Formula, Space group, Theory, High-frequency polarizability α∞ [Å³ per formula unit]
GeLi2O4, I4_1/a, ML-HSE06, 7